{"formula": "YHfNH glass (atomic ratio Y:Hf:N:H = 49:7:29:15, 1.718 g/cm3)", "xc": "ML-r²SCAN", "remark": "a learned potential made the glass", "static dielectric constant": 14.9}
{"formula": "Si–Al–Y–O glass (22.1 at.% Si, 9.6 at.% Al, 3.9 at.% Y and 64.4 at.% O)", "xc": "ML-r²SCAN", "remark": "a learned potential made the glass", "static dielectric constant": 5.95}
{"formula": "amorphous O46Si54 at 3.029 g/cm³", "xc": "ML-r²SCAN", "remark": "a learned potential made the glass", "static dielectric constant": 11.6}
{"formula": "Ga–Ge–Sn–O glass (21.4 at.% Ga, 14 at.% Ge, 1.5 at.% Sn and 63.1 at.% O)", "xc": "ML-r²SCAN", "remark": "a learned potential made the glass", "static dielectric constant": 10.0}